ML-r2SCAN on a learned potential's paths predicts that interstitial nitrogen (N_i) diffusion in Mo2 N3 in No. 62 (path: the easiest) has a migration energy of 1.30 eV.